Calculated results with some random noise added

Calculations on the nearest-neighbour pair of As at a site normally held by Ga and the In_Ga substitutional defect in zinc-blende GaAs with approximate HSE06 yield a neutral complex dissociation energy of 0.21 eV.